compound	space group	system	method	remark	result
CdP$_{2}$	I4$_{1}$22, No. 98	point defect As$_{P}$, defect formation energy minimized over growth conditions	ML-r2SCAN with HSE06 band edges	further charges may be stable	defect formation energy with E$_{F}$ halfway between the VBM and CBM 0.07 eV
Li$_{7}$Ag$_{2}$As$_{3}$	Cc, No. 9	point defect O$_{i}$	an ML model of the study of a defect (r2SCAN+rVV10, against HSE06's band edges)	further charges may be stable	mid-gap defect formation energy in the most favourable chemical-potential limit 1.88 eV
Ca$_{4}$Hf$_{2}$O$_{7}$F$_{2}$	P2$_{1}$/c, No. 14	point defect Al$_{Hf}$, defect formation energy minimized over growth conditions	ML-r2SCAN with HSE06 band edges	further charges may be stable	defect formation energy with E$_{F}$ halfway between the VBM and CBM 0.75 eV
Se	P3$_{1}$21, No. 152	point defect I$_{Se}$, defect formation energy minimized over growth conditions	ML-r2SCAN+rVV10 with HSE06 band edges	further charges may be stable	defect formation energy with E$_{F}$ halfway between the VBM and CBM 1.97 eV
Ac$_{2}$MgO$_{4}$	I4/mmm, No. 139	point defect H$_{i}$	an ML model of the study of a defect (r2SCAN, against HSE06's band edges)	further charges may be stable	mid-gap defect formation energy in the most favourable chemical-potential limit 0.61 eV
Ba4PtTi2O10	Cmce	Er on Pt's site, in the growth that favours it most	ML-r2SCAN with HSE06 band edges	further charges may be stable	defect formation energy with E$_{F}$ halfway between the VBM and CBM 0.92 eV
Ba$_{7}$Si(BO$_{3}$)$_{6}$	R$\bar{3}$, No. 148	point defect Si$_{Ba}$, defect formation energy minimized over growth conditions	ML-r2SCAN with HSE06 band edges	further charges may be stable	defect formation energy with E$_{F}$ halfway between the VBM and CBM 2.11 eV
Zn$_{8}$Se$_{7}$Te	F$\bar{4}$3m, No. 216	point defect Se$_{Te}$	an ML model of the study of a defect (r2SCAN, against HSE06's band edges)	further charges may be stable	mid-gap defect formation energy in the most favourable chemical-potential limit -0.16 eV
Y4Al2O9	P21/c	interstitial H, in the growth that favours it most	ML-r2SCAN with HSE06 band edges	further charges may be stable	defect formation energy with E$_{F}$ halfway between the VBM and CBM 0.76 eV
KB$_{5}$C	P4mm, No. 99	point defect H$_{i}$	an ML model of the study of a defect (r2SCAN+rVV10, against HSE06's band edges)	further charges may be stable	mid-gap defect formation energy in the most favourable chemical-potential limit 2.11 eV
GeSi3O8	P3221	interstitial P	an ML model of the study of a defect (r2SCAN, against HSE06's band edges)	further charges may be stable	mid-gap defect formation energy in the most favourable chemical-potential limit 5.52 eV
AgMg$_{2}$InSe$_{4}$	Cm, No. 8	point defect Au$_{i}$	an ML model of the study of a defect (r2SCAN+rVV10, against HSE06's band edges)	further charges may be stable	mid-gap defect formation energy in the most favourable chemical-potential limit 0.98 eV